# Predictions of a model fitted to DFT for materials that may not exist (not simulated directly)

Compound  Symmetry  System  Theory  Remark  Result
ZrCuHg  Pnma  -  ML-r²SCAN  -  bulk modulus B0 121 GPa
Pd2O3  Cmmm  -  ML-r²SCAN  -  average linear thermal expansion coefficient at 300 K 5 ppm/K
NbV2P  Cmcm  -  ML-r²SCAN  -  predicted Eg 0.0 eV
Sr3Ir(CN)3  P6_3/m  -  ML-r²SCAN  -  bulk modulus B0 60 GPa
Ga23Sn2As23  Pmm2  vacancy-mediated Sn self-diffusion, path: the easiest  ML-HSE06 on a learned potential's paths  -  migration barrier 1.9 eV
Mo3Pd4  R-3  -  ML-LDA  -  ΔEf 0.0 eV/atom
Gd3TaO7  Pnma  point defect Cl(O), growth conditions giving the lowest defect formation energy  ML-r2SCAN with HSE06 band edges  further charges may be stable  midgap formation energy 0.8 eV
M-type HoTaO4  -  (010) face, from the bulk band edges  ML-HSE06  4f levels left out  ionization energy 8.7 eV
cubic ZnGa2O4(110) deposited on orthorhombic NaAlF4(010)  -  -  ML-r2SCAN+rVV10  this method failed a lab check  work of separation per unit area 0.5 J m⁻²
PbIBr  Pnma  -  ML-r2SCAN and r2SCAN+rVV10  -  electronic dielectric constant 6.4
ZnAl3  I4/mmm  Al migration by the vacancy mechanism, path: the easiest  ML-r2SCAN on a learned potential's paths  -  migration barrier 0.7 eV
β-(Al0.375Ga0.625)2O3–β-(Al0.75In0.25)2O3 heterointerface, pseudomorphic on β-Ga2O3(001)  -  -  an ML model of a dielectric-dependent hybrid + spin-orbit coupling  this method failed a lab check  conduction band offset ΔEc (positive if lower in β-Al0.75Ga1.25O3) 0.2 eV